Surrogate-model predictions

crystal	functional	remark	work of separation W$_{sep}$ [J/m²]
P4/mbm Nb3B2(100) on Fm-3m NaI(100)	surrogate r2SCAN+rVV10	this method failed a lab check: work of separation	0.78
V(110) on CoSi2(111) (fluorite structure)	surrogate r2SCAN+rVV10	this method has passed no lab check, and failed one on pairs that react	4.63